According to an ML model of a learned potential, a-Si-La-O-N (cation ratio Si:La = 73:27, N/(N+O) = 0.29) has a density of 3.80 g/cm³.
According to an ML model of a learned potential, a-Ga–Ge–Si–Te (25 at.% Ga, 17 at.% Ge, 27 at.% Si and 31 at.% Te) has a density of 4.74 g/cm³.
According to an ML model of a learned potential, a-SiLaTiOx (Si:La:Ti = 66:23:11) has a density of 3.32 g/cm³.
According to an ML model of a learned potential, a-Si-Sc-Mg-O-N (cation ratio Si:Sc:Mg = 71:20:9, N/(N+O) = 0.08) has a density of 2.60 g/cm³.
At the ML model of a learned potential level, amorphous Al68La15Ta13S4 oxide shows a density of 4.47 g/cm³.
According to an ML model of a learned potential, a-SrSiAlOx (Sr:Si:Al = 57:31:12) has a density of 3.78 g/cm³.
According to an ML model of a learned potential, amorphous La57Si23Sc20 oxide has a density of 5.12 g/cm³.
At the ML model of a learned potential level, amorphous Sn72La28 oxide shows a density of 5.04 g/cm³.
According to an ML model of a learned potential, a-Ga–Ge–Te–Se (10 at.% Ga, 17 at.% Ge, 38 at.% Te and 35 at.% Se) has a density of 4.87 g/cm³.
According to an ML model of a learned potential, a-Si–As–S (11 at.% Si, 44 at.% As and 45 at.% S) has a density of 2.92 g/cm³.
At the ML model of a learned potential level, amorphous Mg48Si27Ti25 oxide shows a density of 3.16 g/cm³.
According to an ML model of a learned potential, amorphous Sr38Mg32Si30 oxide has a density of 3.54 g/cm³.
At the ML model of a learned potential level, amorphous Ga oxynitride with 23% N shows a density of 4.38 g/cm³.
At the ML model of a learned potential level, a-Ge–Si–Te (15 at.% Ge, 22 at.% Si and 63 at.% Te) shows a density of 4.57 g/cm³.
According to an ML model of a learned potential, a-Si-Ti-Sc-O-N (cation ratio Si:Ti:Sc = 55:35:10, N/(N+O) = 0.12) has a density of 2.99 g/cm³.
According to an ML model of a learned potential, amorphous Ge21As17Te62 has a density of 5.24 g/cm³.
According to an ML model of a learned potential, amorphous Si68Y32 oxynitride with 32% N has a density of 3.55 g/cm³.
According to an ML model of a learned potential, amorphous As oxynitride with 37% N has a density of 3.96 g/cm³.
According to an ML model of a learned potential, amorphous Si54Y46 oxynitride with 38% N has a density of 4.04 g/cm³.
At the ML model of a learned potential level, amorphous Ge18Ga16Te66 shows a density of 5.27 g/cm³.
At the ML model of a learned potential level, a-Ge–As–Sb–Te–Se (14 at.% Ge, 28 at.% As, 11 at.% Sb, 41 at.% Te and 6 at.% Se) shows a density of 5.27 g/cm³.
According to an ML model of a learned potential, a-Ga–Si–Te–S (10 at.% Ga, 3 at.% Si, 73 at.% Te and 14 at.% S) has a density of 5.19 g/cm³.
At the ML model of a learned potential level, amorphous Si57Ti20Tb17Sr6 oxide shows a density of 3.41 g/cm³.
At the ML model of a learned potential level, a-Ge–As–Te (14 at.% Ge, 28 at.% As and 58 at.% Te) shows a density of 5.24 g/cm³.
At the ML model of a learned potential level, amorphous Si56Al34Sc10 oxide shows a density of 2.49 g/cm³.
At the ML model of a learned potential level, amorphous Si77Ta17Ti6 oxynitride with 37% N shows a density of 3.65 g/cm³.
At the ML model of a learned potential level, amorphous Sb26Si23Te28S23 shows a density of 4.06 g/cm³.
According to an ML model of a learned potential, a-Si-Ta-O-N (cation ratio Si:Ta = 55:45, N/(N+O) = 0.34) has a density of 5.02 g/cm³.
At the ML model of a learned potential level, a-Si-Mg-Sc-O-N (cation ratio Si:Mg:Sc = 45:32:23, N/(N+O) = 0.17) shows a density of 2.96 g/cm³.
At the ML model of a learned potential level, a-Si-Ta-O-N (cation ratio Si:Ta = 63:37, N/(N+O) = 0.21) shows a density of 4.33 g/cm³.
According to an ML model of a learned potential, a-Ge–As–Se (16 at.% Ge, 7 at.% As and 77 at.% Se) has a density of 4.01 g/cm³.
At the ML model of a learned potential level, a-As–Te (14 at.% As and 86 at.% Te) shows a density of 5.75 g/cm³.